Within ML-r²SCAN, amorphous SiO2/HfO2 with an oxide layer of 50% B and 50% Nb (remark: a learned potential made the glass; this method failed a lab check; the HfO2 is largely crystalline) is found to have a threshold voltage shift of -0.192 V.

Within ML-r²SCAN, the a-SiO2/a-HfO2 heterostructure with a ternary oxide interlayer of 75 cation% Ti and 25 cation% Li (remark: a learned potential made the glass; this method failed a lab check; the HfO2 is largely crystalline) is found to have a threshold voltage shift of -0.415 V.

the a-SiO2/a-HfO2 heterostructure with a ternary oxide interlayer of 75 cation% Ga and 25 cation% Nb was studied in ML-r²SCAN (remark: a learned potential made the glass; this method failed a lab check; the HfO2 is largely crystalline), where its threshold voltage shift equals 0.091 V.

Within ML-r²SCAN, the a-SiO2/a-HfO2 heterostructure with a ternary oxide interlayer of 50 cation% Eu and 50 cation% La (remark: a learned potential made the glass; this method failed a lab check; the HfO2 is largely crystalline) is found to have a threshold voltage shift of -0.547 V.

amorphous SiO2/HfO2 with an oxide layer of 50% Ba and 50% Bi was studied in ML-r²SCAN (remark: a learned potential made the glass; this method failed a lab check; the HfO2 is largely crystalline), where its threshold voltage shift equals -1.160 V.

amorphous SiO2/HfO2 with an oxide layer of 75% Ag and 25% Gd was studied in ML-r²SCAN (remark: a learned potential made the glass; this method failed a lab check; the HfO2 is largely crystalline), where its threshold voltage shift equals -0.887 V.

Within ML-r²SCAN, the a-SiO2/a-HfO2 heterostructure with a ternary oxide interlayer of 50 cation% In and 50 cation% Nb at a cation sheet density of 10.9×10¹⁴ cm⁻² (remark: a learned potential made the glass; this method failed a lab check; the HfO2 is largely crystalline) is found to have a threshold voltage shift of -0.139 V.

Within ML-r²SCAN, the a-SiO2/a-HfO2 heterostructure with a ternary oxide interlayer of 75 cation% Th and 25 cation% W (remark: a learned potential made the glass; this method failed a lab check; the HfO2 is largely crystalline) is found to have a threshold voltage shift of -0.311 V.

amorphous SiO2/HfO2 with an oxide layer of 75% Mg and 25% Nd was studied in ML-r²SCAN (remark: a learned potential made the glass; this method failed a lab check; the HfO2 is largely crystalline), where its threshold voltage shift equals -0.422 V.

Within ML-r²SCAN, amorphous SiO2/HfO2 with an oxide layer of 75% Ta and 25% Sn (remark: a learned potential made the glass; this method failed a lab check; the HfO2 is largely crystalline) is found to have a threshold voltage shift of -0.218 V.

Within ML-r²SCAN, the a-SiO2/a-HfO2 heterostructure with a ternary oxide interlayer of 75 cation% Ag and 25 cation% Lu (remark: a learned potential made the glass; this method failed a lab check; the HfO2 is largely crystalline) is found to have a threshold voltage shift of -0.870 V.

Within ML-r²SCAN, the a-SiO2/a-HfO2 heterostructure with a ternary oxide interlayer of 50 cation% Ge and 50 cation% W at a cation sheet density of 3.6×10¹⁴ cm⁻² (remark: a learned potential made the glass; this method failed a lab check; the HfO2 is largely crystalline) is found to have a threshold voltage shift of -0.198 V.